Ca3Cr6Bi2P2O29 (space group C2/c) / ML-r²SCAN with spin–orbit coupling / SOC-induced valence-band spin splitting 0.00 meV